ML estimates for possibly hypothetical materials (not calculations):

CsRbSi4O9 [R3] by ML-HSE -> estimated band gap 6.34 eV
amorphous Sb89Sc11 oxide by ML-HSE (remark: a learned potential made the glass) -> estimated gap with tail states 3.53 eV
BL AcAgP2Se6 by ML-r2SCAN+rVV10 (remark: this method failed a lab check) -> work of separation 0.264 J/m²
Zn2WO5 [C2221], (100) facet by ML-r2SCAN+rVV10 -> ionization energy 6.95 eV
amorphous Si30Sr26P22Mg22 oxide by ML-r2SCAN with HSE06's shift (remark: a learned potential made the glass; this method failed a lab check) -> estimated Tauc gap 6.47 eV
W2SeS3 [Pm], Ta on W's site by ML-r2SCAN+rVV10 with HSE06 band edges (remark: further charges may be stable) -> transition level above valence band (0/-1) 0.06 eV
Y2Bi2Te3SeS2 [Pnma] by ML-r2SCAN+rVV10 -> formation energy -1.17 eV per atom
La3Ir3Y7 [Amm2] by ML-r²SCAN -> bulk modulus 52 GPa
KBaPb2Hf2TiNbSe12 [P-1] by ML-r²SCAN -> estimated band gap 0.59 eV
HfFeGe [Pnma] by ML-r²SCAN -> plasma frequency 1.77 eV
Sr2OTe [P4/nmm], (100) facet, from the bulk band edges by ML-r2SCAN+rVV10 -> ionization energy 4.10 eV
film of Al(100) (Fm-3m) on NiBr2(0001) (R-3m) by ML-r2SCAN+rVV10 (remark: this method failed a lab check) -> work of separation 0.30 J/m²